Machine-learning estimates, not calculations

interface between Al(001) and Mo-ended MoB₂(0001) (rhombohedral MoB₂ structure) | ML-r2SCAN+rVV10 (remark: this method has passed no lab check, and failed one on pairs that react) | work of separation W_sep 4.4 J/m2
Fdd2 Au₂O₃(110) on top of Im-3 IrP₃(100) | ML-r2SCAN+rVV10 | work of separation W_sep 4.71 J/m2
interface between Sn(100) and NiSi(011) (MnP structure) | ML-r2SCAN+rVV10 (remark: this method has passed no lab check, and failed one on pairs that react) | work of separation W_sep 1.79 J/m2
Pm-3m NdZn(100) on top of F-43m InP(100) | ML-r2SCAN+rVV10 (remark: this method failed a lab check: work of separation) | work of separation W_sep 2.7 J/m2
Cmcm ScGe₂(021) on top of Pnma LaScO₃(100) | ML-r2SCAN+rVV10 (remark: this method failed a lab check: work of separation) | work of separation W_sep 1.12 J/m2
Fm-3m Co(100) on top of C2/m Nb₂Se(001) | ML-r2SCAN+rVV10 | work of separation W_sep 2.2 J/m2
Fd-3m YIr₂(110) on top of Pm-3m CoGa(110) | ML-r2SCAN+rVV10 | work of separation W_sep 3.56 J/m2
P-3m1 SiTe2(01-11) on Cmcm ZrGe2(001) | ML-r2SCAN+rVV10 | work of separation W_sep 1.33 J/m2
Pnma Ni₂Si(100) on top of I4/mmm Bi₂O₂Te(112) | ML-r2SCAN+rVV10 (remark: this method failed a lab check: work of separation) | work of separation W_sep 1.79 J/m2
P4/mmm SrNb₄O₆(001) on top of P4/nmm LaOF(101) | ML-r2SCAN+rVV10 (remark: this method failed a lab check: work of separation) | work of separation W_sep 1 J/m2
Im-3m V(100) on top of I4/m Nb₄N₅(001) | ML-r2SCAN+rVV10 | work of separation W_sep 5.1 J/m2
P4/mmm TiAlN₂(001) [rock salt (100)] on top of P6₃/mmc Cd(10-11) | ML-r2SCAN+rVV10 | work of separation W_sep 1.22 J/m2
Cmcm TiSi₂(001) on top of P6/mmm YbSi₂(11-21) | ML-r2SCAN+rVV10 | work of separation W_sep 2.12 J/m2
Pnma CuSbS₂(001) on top of P6₃mc CdSe(10-10) | ML-r2SCAN+rVV10 | work of separation W_sep 0.42 J/m2
Pm-3m ThRh₃(111) on top of Pm-3m FeNi₃(111) | ML-r2SCAN+rVV10 | work of separation W_sep 3.77 J/m2
P-43m Cu₃TaSe₄(100) on top of P4₃2₁2 ZnP₂(001) | ML-r2SCAN+rVV10 | work of separation W_sep 0.61 J/m2